Surrogate-model predictions

With ML-r2SCAN with HSE06 band edges, we obtain for Ga on Si's site in Be2Si2AsP3 (C2) (remark: further charges may be stable) a (-/0) thermodynamic transition level above the valence band edge of 0.04 eV.